Rough figures, taken from calculations and perturbed at random

{"compound": "HfSiO4", "space_group": "I41/amd", "system": "N on O's site next to Si on Hf's site", "method": "approximate HSE06", "binding energy evaluated at the conduction band's bottom [eV]": -0.66}
{"compound": "monoclinic HfO2", "space_group": "P21/c", "system": "Lu_Hf-Zr_Hf pair", "method": "approximate HSE06", "neutral complex dissociation energy [eV]": -0.09}
{"compound": "germanium", "system": "nearest-neighbour pair of P at a site normally held by Ge and C on the Ge sublattice", "method": "approximate HSE06", "binding energy with the Fermi level at the conduction band's bottom [eV]": -0.25}
{"compound": "HfZrO4", "space_group": "Pc", "system": "one La atom in place of a host Zr atom adjacent to the N-on-O substitution, an ordered alloy", "method": "approximate HSE06", "binding energy (positive if they attract) (La_Zr(-1) + N_O(+1) → La_Zr–N_O(0)) [eV]": 0.34}
{"compound": "B1 MgO", "system": "Ga on Mg's site next to Na on Mg's site", "method": "approximate HSE06", "binding energy in the neutral charge state [eV]": 5.99}
{"compound": "theta-Al2O3", "system": "complex of Mg substituting for Al and N substituting for O", "method": "approximate HSE06", "binding energy of the +1 complex [eV]": 1.01}